Rough figures, taken from calculations and perturbed at random

## polar orthorhombic HfO2, F on O's site next to Sc on Hf's site
approximate HSE06 results
binding energy (positive if they attract) (F_O(+1) + Sc_Hf(-1) → F_O–Sc_Hf(0)): 0.36 eV